Q: What does ML-r2SCAN meta-GGA give for C₃FeTi₄ [#51]?
A: The predicted energy band gap is 0.00 eV.

Task: estimate the ML-r2SCAN+rVV10 with HSE06 band edges result for SrO(001) covered by Pd(111).
Answer: φ_Bn 2.85 eV

Q: What does ML-r2SCAN meta-GGA give for Cr₆RuSi [#200]?
A: The room-temperature resistivity is 66 μΩ-cm.

Task: estimate the ML-r2SCAN+rVV10 with HSE06 band edges result for monolayer WSe₂ supported on Au(110) (remark: this method failed a lab check).
Answer: φ_Bn 0.72 eV

Task: estimate the ML-r2SCAN with HSE06 band edges result for a Cu interstitial defect (Cuᵢ) in AlF₃ [#167] (remark: further charges may be stable).
Answer: E(0/-1) - E_VBM 8.89 eV

Q: What does ML-r2SCAN meta-GGA give for B₁₂MoNb₅ [#166]?
A: The bulk modulus is 295 GPa.

Task: estimate the ML-r2SCAN meta-GGA result for Ba₃NaO₆Ru [#9].
Answer: G-modulus 43.7 GPa

Q: What does ML-r2SCAN meta-GGA give for the Ag₅Ge₂Sr (001) surface [#71]?
A: The surface energy is 0.82 J m⁻².